formula  space group  functional  estimated band gap [eV]
tetragonal Au1 Cu9 Li3 Ni1 Pd1 Pt1  P4mm, no. 99  ML-r2SCAN meta-GGA  0.0
Ca10ZrSc4Te9  Pmmn  ML-r²SCAN+rVV10  0.0